According to ML-r2SCAN+rVV10, Sr(001) on a Ta-ended Ta2N(10−11) (ε-Fe2N structure) substrate (remark: this method failed a lab check) has an equilibrium wetting angle θ_eq of 0 °. At the ML-r2SCAN+rVV10 level, Na(110) on a VSi-ended V3Si(001) (A15 structure) substrate (remark: this method failed a lab check) shows an equilibrium wetting angle θ_eq of 0 °.